Q: What is the ML-estimated C_12 of Zn2S?
A: 38.1 GPa.